Q: What does ML-r2SCAN+rVV10 give for amorphous Sn68Mg32 oxide (remark: a learned potential made the glass)?
A: The formation energy is -2.05 eV/atom.

Task: estimate the ML-r2SCAN+rVV10 result for bilayer HgGa2Te4 (remark: this method failed a lab check).
Answer: work of separation 0.281 J/m²

Q: What does ML-r2SCAN with hybrid band edges give for La₀.₉Mg₀.₁O₁.₀₅N₀.₂₆ on a GaN substrate (remark: a learned potential made the glass; this method failed a lab check)?
A: The electron barrier is 0.82 eV.

Task: estimate the ML-r2SCAN with hybrid band edges result for B₀.₈Er₀.₂O₁.₅ on a SiGe₃ substrate (remark: a learned potential made the glass; this method failed a lab check; 4f levels left out).
Answer: electron barrier 3.76 eV